# Values estimated by a neural network for real and hypothetical materials (not simulated directly)

Formula & Space group & System & Method & Remark & Result \\
\hline
potassium(110)/Hf-terminated hafnium diboride (0001) interface & - & - & ML-r2SCAN+rVV10 & this method failed a lab check & ideal work of separation 1.09 J m⁻² \\
ScAlTiO$_5$ & Amm2 & - & ML-r2SCAN & without LO-TO splitting & highest-frequency Γ mode without LO–TO splitting 820 cm-1 \\
BaHSi$_2$Y$_2$O$_8$F & Cm & - & ML-r2SCAN & - & electronic contribution to the dielectric constant from r2SCAN 3.09 \\
tetragonal tungsten disilicide (110)/pyrochlore bismuth ruthenate (111) interface & - & - & ML-r2SCAN+rVV10 & this method failed a lab check & ideal work of separation 2.50 J m⁻² \\
MgGe$_2$O$_5$ & P$\bar{1}$ & N dopant on an O site (N$_\text{O}$) & ML-HSE06 & further charges may be stable & charge-state transition level (0/−1) referenced to the VBM 2.34 eV \\
K$_3$BiBr$_6$ & P2$_1$/c & - & ML-r2SCAN+rVV10 & - & estimated E$_{gap}$ 3.94 eV \\
ordered GaSb$_{0.5}$P$_{0.5}$ & I$\bar{4}$2d & Cr dopant on a Ga site (Cr$_\text{Ga}$) & ML-HSE06 & further charges may be stable & charge-state transition level (+1/0) referenced to the VBM 0.01 eV \\
potassium tellurate(IV) (K$_2$TeO$_3$) & C2/c & (001)-oriented surface & ML-r2SCAN & - & specific surface energy 0.22 J m⁻² \\
Ca$_5$Pb$_2$O$_8$ & Immm & Pb-on-Ca antisite (Pb$_\text{Ca}$) & ML-HSE06 & further charges may be stable & charge-state transition level (+1/0) referenced to the VBM 0.59 eV \\
Hf$_2$ZrAg$_6$ & P6/mmm & neutral vacant Ag site (Va$_\text{Ag}$), μ_Ag at the Ag-rich limit & ML-r2SCAN & - & defect formation energy 1.20 eV \\
BaHf(AsO$_4$)$_2$ & P$\bar{3}$ & - & ML-r2SCAN & - & electronic contribution to the dielectric constant from r2SCAN 3.07 \\
erbium dihydride on a c-BN(001) substrate & - & - & ML-r2SCAN & - & γ$_{int}$ 2.94 J m⁻² \\